1. Ta3Zr2 [Im-3m]: ML-DFT-r2SCAN R at λ = 650 nm 65.2 %